| Crystal | Space group | System | Method | Remark | Result |
|---|---|---|---|---|---|
| InAl3Sb4 | P-43m | Sb on In's site | ML-DD-RSH-CAM | further charges may be stable | transition level above valence band (+1/0) 1.0 eV |
| GaN | P3m1 | N vacancy | ML-HSE06 hybrid DFT | further charges may be stable | transition level above valence band (+1/0) 3.0 eV |
| Sc₁₂MnAl₉Zn₂ | Im3̄m | - | ML-r2SCAN meta-GGA | - | plasma frequency 2.6 eV |
| MgCrRh₁₄ | P4/mmm | interchange of one Cr atom and one Rh atom, charge: 0 | ML-r2SCAN meta-GGA | - | energy to exchange two nearby atoms 0.0 eV |